Task: estimate the ML-PBEsol result for Fe12Al9Ge2C6 in Fm-3m.
Answer: site magnetic moment (max.) 0.60 Bohr magnetons

Task: estimate the ML-r2SCAN result for MgHfZrZn in P4mm.
Answer: reflectivity for light of wavelength 550 nm 59.3 %